Estimated by a model fitted to DFT

ML-HSE06 gives the Pt_C-Cl_i pair in 4H-SiC (remark: shallow levels aren't counted) an energy of the +3/+2 transition above the valence band top of 0.3 eV.

ML-predicted HSE06 predicts that the N_O substitutional defect as a nearest neighbour of a single P atom replacing Hf in monoclinic HfO2 (P21/c) has a reaction energy gain for N_O(+4) + P_Hf(+1) → N_O–P_Hf(+5) of 1.05 eV.

ML-predicted r2SCAN predicts that the Mn interstitial with charge +3 in tetragonal ZrO2 has an energy barrier for diffusion (excluding formation) of 2.08 eV.